Output of a DFT surrogate (not calculations)

Within an ML model of the study of adsorption in HSE06 (starting from r2SCAN's structures), a PuPt2In7(101) slab [I4/mmm, tetragonal] is found to have an Ead of S using HSE06 of -1.40 eV.
Within ML-r2SCAN with hybrid band edges, a-GeZrO4 on GaN (remark: a learned potential made the glass; this method failed a lab check) is found to have an electron barrier from GaN into GeZrO4 of 1.56 eV.
amorphous As11Ge7S82 was studied in ML-r2SCAN+D3 (remark: a learned potential made the glass), where its form. energy equals -0.04 eV per atom.
SrLu2O4 [Pnma] was studied in ML-HSE, where its high-frequency dielectric constant ε∞ equals 3.73.
Within ML-r²SCAN, NiGa2Sc2O7 [P4_2/mnm, tetragonal] (remark: without LO-TO splitting) is found to have a highest-frequency Γ mode without LO–TO splitting of 739 cm-1.
Within ML-r²SCAN, Ba2Sr3LaSn3 [P-1, triclinic] is found to have a G-modulus of 17.1 GPa.
Within ML-r²SCAN, the (010) surface of CaScSiO4F [P212121] is found to have a surface energy of 1.08 J/m².
WSi2(101) with a K(110) overlayer was studied in ML-r2SCAN+rVV10 (remark: this method failed a lab check), where its work of separation W_sep equals 1.28 J/m².
Ti2NiSi3 [P2/m, monoclinic] was studied in ML-r²SCAN, where its estimated energy gap equals 0.00 eV.
Ca3AgAu3 [Imm2, orthorhombic] was studied in ML-r²SCAN, where its ΔEf equals -0.70 eV per atom.
Hf2Pa3Zn [P-3m1, trigonal] was studied in ML-r²SCAN, where its estimated energy gap equals 0.00 eV.
a Co3YO(110) slab [Pm-3m, cubic] was studied in ML-r²SCAN, where its WF equals 3.63 eV.
Within ML-r2SCAN+rVV10, IrO2(110) with a Pb(111) overlayer (remark: this method failed a lab check) is found to have a work of separation W_sep of 1.94 J/m².
La2Y2AlZn18Cu8 [R3m, rhombohedral] was studied in ML-r²SCAN, where its ħω_p equals 3.46 eV.
Within ML-r2SCAN with HSE06 band edges, a nitrogen-on-beryllium antisite (N_Be) in Be2Ge5N8 [P4_122, tetragonal] (remark: further charges may be stable) is found to have an E(0/-1) - E_VBM of 2.40 eV.
Within ML-r²SCAN, TaVCo2Si2 [Pmn21] is found to have a ΔEf of -0.58 eV per atom.
amorphous Al59Ti18Sr18Co5 oxide was studied in ML-r2SCAN+rVV10 (remark: a learned potential made the glass), where its tensile modulus equals 104 GPa.
a FrKAl6O4N4(010) slab [C222, orthorhombic] was studied in ML-r2SCAN+rVV10, where its ionisation energy equals 1.26 eV.
Within ML-r2SCAN and r2SCAN+rVV10, Na9Mg2In4Sb3Se17 [P1, triclinic] is found to have a high-frequency dielectric constant ε∞ of 6.17.
Hydrogen at an interstitial site (H_i) in BaAg2Te2 [Pnma, orthorhombic] was studied in an ML model of the study of a defect (r2SCAN, against HSE06's band edges) (remark: further charges may be stable), where its defect formation energy for a midgap Fermi level, minimized over the allowed atomic chemical potentials equals 1.78 eV.
Within ML-r²SCAN, Hf7Nb2N9 [Fm-3m] is found to have an estimated energy gap of 0.00 eV.
Cu2BrCl3 [C2/m] was studied in ML-r2SCAN+rVV10, where its ΔEf equals -0.69 eV per atom.
Within ML-r²SCAN, dilute-limit Se incorporation in face-centered cubic Pd is found to have a solution energy referenced to the solute's elemental chemical potential of -0.06 eV.
the tetragonal Sr2ZnN2(001)/tetragonal RbN3(100) heterojunction was studied in ML-r2SCAN+rVV10 with HSE06 band edges, where its hole barrier from Sr2ZnN2 into RbN3 equals 3.23 eV.